# Machine-learning estimates for real and hypothetical materials

ML-r2SCAN meta-GGA run on MgGa2SiN4 (No. 148), neutral N vacancy, N-rich regime finished: formation energy E_f = 4.3 eV
an ML model of a dielectric-dependent hybrid + spin-orbit coupling run on β-Al0.75Ga1.25O3/β-Al0.5In0.5GaO3 on β-Al0.25Ga1.75O3(010) (remark: this method failed a lab check) finished: hole barrier from the first layer into the second layer = -0.2 eV
ML-r2SCAN+rVV10 run on single-layer arsenene on a W(110) electrode finished: unrelaxed work of adhesion = 2.2 J/m2
ML-HSE06 hybrid DFT run on Na10Li3Cu2H24Rh5 (No. 2) finished: predicted band gap = 1.0 eV
ML-r2SCAN meta-GGA run on Ba2HoCl7(1 0 0) surface (No. 14) (remark: 4f levels left out) finished: VBM depth below vacuum = 7.3 eV
ML-RPBE run on RePt2(0001) surface (No. 164) finished: hydrogen adsorption energy calculated with the RPBE functional = -0.1 eV
an ML model of a dielectric-dependent hybrid + spin-orbit coupling run on La0.5Y0.5ScO3/NaNbO3 on SrSnO3(001) (remark: this method failed a lab check) finished: electron barrier from the first layer into the second layer = -2.9 eV
ML-r2SCAN+rVV10 run on Fm-3m Cu(111) on F-43m CdS(111)A, fit 3 (remark: this method failed a lab check) finished: ideal work of separation (W_sep) = 1.3 J/m2
ML-r2SCAN meta-GGA run on Nb (No. 229), dilute Co dopant finished: solution energy relative to the elemental solute = 0.3 eV
ML-HSE06 hybrid DFT run on Mn4SiO10 (P-421m), Mn vacancy (remark: further charges may be stable) finished: (−/0) level relative to the valence band maximum = 1.0 eV
ML-r2SCAN+rVV10 on a learned potential's paths run on Ac8Se9 (R-3m), Se migration by the interstitial mechanism, path: the easiest finished: activation barrier for hopping = 0.9 eV
ML-r2SCAN+rVV10 with HSE06 band edges run on I41/a BaWO4(001)/Ia-3 La2O3(110) heterojunction finished: hole barrier from the film into the substrate = -1.6 eV